Surrogate-model predictions

Within ML-HSE06, the Ta_C–C_Si pair in 4H-SiC (remark: shallow levels aren't counted) is found to have a transition level ε(0/-) measured from the VBM of 2.83 eV. The P_Al–Mn_Al pair in wurtzite AlN in P6_3mc was studied in ML-estimated HSE06 (remark: shallow levels aren't counted), where its transition level ε(2-/3-) measured from the VBM equals 5.37 eV. The H_i–Be_i pair in polar orthorhombic HfO2 in Pca2_1 was studied in surrogate HSE06 (remark: shallow levels aren't counted), where its transition level ε(-/3-) measured from the VBM equals 5.53 eV. Within ML-estimated HSE06, Ga on Si's site next to Na on Si's site in α-quartz SiO2 in P3221 (remark: shallow levels aren't counted) is found to have a transition level ε(+/0) measured from the VBM of 1.45 eV. Within estimated HSE06, the Ag–vacancy pair moving on the Ti sublattice in anatase TiO2 (charge state -6) is found to have a migration barrier of 2.12 eV. Interstitial vanadium diffusion in cuprite Cu2O (charge state +3) was studied in ML-r2SCAN, where its migration barrier equals 0.71 eV. The Ni_i–Ti_Al pair in alpha-Al2O3 was studied in ML-HSE06, where its association energy (> 0 is attractive) for (Ti_Al–Ni_i)³⁺ from Ti_Al⁺ + Ni_i²⁺ equals -0.94 eV. Interstitial Ni next to interstitial Ni in zinc-blende InP in F-43m was studied in ML-predicted HSE06, where its association energy (> 0 is attractive) for (Ni_i–Ni_i)⁰ from Ni_i⁰ + Ni_i⁰ equals 0.28 eV. Within ML-HSE06, the Mg_Ga–Mg_Ga pair in zinc blende GaAs (remark: shallow levels aren't counted) is found to have a transition level ε(-/2-) measured from the VBM of 0.27 eV. Interstitial Pd (Pd_i) diffusion in monoclinic ZrO2 (charge state +3) was studied in ML-predicted HSE06, where its migration barrier equals 3.25 eV. Within surrogate HSE06, the Li_Si–Be_Si pair in orthorhombic Si2N2O in Cmc2_1 (remark: shallow levels aren't counted) is found to have a transition level ε(+/0) measured from the VBM of 0.53 eV. Ga on Zn's site next to interstitial vanadium (V, which isn't a vacancy) in InGaZnO4 in P2/m (an ordered alloy) was studied in ML-predicted HSE06, where its association energy (> 0 is attractive) for (Ga_Zn–vanadium_i)³⁺ from Ga_Zn⁺ + vanadium_i²⁺ equals -0.89 eV. Within ML-estimated HSE06, the Sc_Zn–Hf_Zn pair in zincite (ZnO) is found to have an association energy (> 0 is attractive) for Fermi level in the middle of the gap of -0.84 eV. The K_i–F_i pair in hexagonal BN was studied in estimated HSE06 (remark: shallow levels aren't counted), where its transition level ε(2+/0) measured from the VBM equals 0.12 eV. The S–vacancy pair moving on the O sublattice in bixbyite Y2O3 (charge state 0) was studied in estimated r2SCAN, where its migration barrier equals 2.86 eV. Within estimated HSE06, a vanadium interstitial defect adjacent to a missing La atom in hexagonal La2O3 in P-3m1 (remark: shallow levels aren't counted) is found to have a transition level ε(2-/3-) measured down from the CBM of 0.45 eV. Within estimated HSE06, the N_O–I_O pair in c-In2O3 is found to have an association energy (> 0 is attractive) for (I_O–N_O)³⁺ from I_O⁺ + N_O²⁺ of -0.26 eV. The Li_i–Mo_Ga pair in β-Ga2O3 in C2/m was studied in ML-estimated HSE06, where its association energy (> 0 is attractive) for (Mo_Ga–Li_i)⁺ from Mo_Ga⁰ + Li_i⁺ equals 0.08 eV. Within estimated HSE06, the Li_i–Fe_Si pair in beta-Si3N4 (remark: shallow levels aren't counted) is found to have a transition level ε(+/0) measured from the VBM of 0.44 eV. Within ML-HSE06, S on N's site next to interstitial Na in wurtzite GaN in P63mc is found to have an association energy (> 0 is attractive) for neutral pair from neutral constituents of -0.42 eV. Within ML-estimated r2SCAN, interstitial Sb (Sb_i) diffusion in tetragonal SnO (charge state +5) is found to have a migration barrier of 1.52 eV. Within ML-predicted HSE06, the Cu_Al–As_O pair in rhombohedral perovskite LaAlO3 is found to have an association energy (> 0 is attractive) for Fermi level in the middle of the gap of 0.96 eV. Interstitial Sb (Sb_i) diffusion in bixbyite Sc2O3 (charge state +5) was studied in surrogate r2SCAN, where its migration barrier equals 2.56 eV. Within ML-predicted HSE06, a vanadium interstitial defect adjacent to a Fe interstitial defect in Si-I (remark: shallow levels aren't counted) is found to have a transition level ε(+/0) measured from the VBM of 0.89 eV. The N_O–C_Zr pair in monoclinic HfZrO4 in Pc (chemically ordered alloy) was studied in surrogate HSE06 (remark: shallow levels aren't counted), where its transition level ε(3+/+) measured from the VBM equals 2.29 eV. A vanadium interstitial defect adjacent to S on a lattice site in cubic C in Fd-3m was studied in surrogate HSE06 (remark: shallow levels aren't counted), where its transition level ε(+/0) measured from the VBM equals 3.43 eV.